Estimates, from a fitted model

ML-estimated Young's modulus [GPa]
Zr₃.₂₅Ta₀.₇₅TiCN₄ (Fm3̄m): 410
AuZn₁₃: 100
LiHfCoO₄: 180
FePNi: 200
In₂Cu: 74
DyGaAgI₃O₁₁: 65
ZrMnWC₃: 360
Cs₂GeIn₂O₆: 73
Mn2.99Y0.01Sb0.95Bi1.05: 61
Dy3Nb0.9Ta0.1O7: 200
Yb₁.₉₄Sm₀.₀₆Au: 45
Sr(HO)2: 48
Zn2Fe2Ni7Sb4P: 130
Te₂B: 33
Hf₂Ge₃: 180
Nb₀.₄Ni₀.₆: 220
C₀.₄₃₅NbRu₀.₄₃₅ (Fm3̄m): 330
Zn₀.₃Zr₂.₇O: 180
Ta₁.₄₅Mn₁.₅₅: 290
TaFe3O7: 200
V₂B: 420
Hf0.7Nb0.3B2: 556
LuO₆: 42
Y₂Zr₂O₇: 230
Ti₃Nb₂W₃N₂ (Fm3̄m): 320
Nd(SnRh)₂: 120
Co₀.₉Fe₀.₁: 210
HfCr0.21Al1.79: 190
Sm₀.₃Tb₀.₇Co₁₀Mo₂: 220
FeTaAl: 250
Er₁.₉₈Dy₀.₀₂Yb₂Lu₂Si₆O₂₁: 190
Nb₂O₂(W₂O₅)(WO₃)₂: 270